Surrogate-model predictions for known or invented materials (not first-principles results):

InGaAs2 with an amorphous ZrO1.45N0.36 overlayer / ML-r2SCAN with hybrid band edges (remark: a learned potential made the glass; this method failed a lab check) / electron barrier: 1.87 eV
gallium nitride with an amorphous Ba0.6Ti0.4O1.4 overlayer / ML-r2SCAN with hybrid band edges (remark: a learned potential made the glass; this method failed a lab check) / electron barrier: 1.81 eV
gallium nitride with an amorphous Hf0.9La0.1Te1.95 overlayer / ML-r2SCAN with hybrid band edges (remark: a learned potential made the glass; this method failed a lab check) / electron barrier: 0.97 eV
SiGe with an amorphous lutetium pyrosilicate overlayer / ML-r2SCAN with hybrid band edges (remark: a learned potential made the glass; this method failed a lab check) / electron barrier: 2.71 eV
gallium nitride with an amorphous Nb0.9In0.1O2.4 overlayer / ML-r2SCAN with hybrid band edges (remark: a learned potential made the glass; this method failed a lab check) / electron barrier: 0.70 eV
Ga2AsSb with an amorphous Al2Ti2O7 overlayer / ML-r2SCAN with hybrid band edges (remark: a learned potential made the glass; this method failed a lab check) / electron barrier: 1.49 eV
gallium nitride with an amorphous Y0.7Er0.3O1.5 overlayer / ML-r2SCAN with hybrid band edges (remark: a learned potential made the glass; this method failed a lab check; 4f levels left out) / electron barrier: 1.32 eV
amorphous In0.9Zr0.1O1.55 on Si3Ge / ML-r2SCAN with hybrid band edges (remark: a learned potential made the glass; this method failed a lab check) / electron barrier: -1.09 eV